Machine-learning estimates, not calculations

Formula  Method  Work of separation [J m⁻²]
perovskite KTaO3(110) deposited on tetragonal PbClF(001)  estimated r2SCAN+rVV10  0.69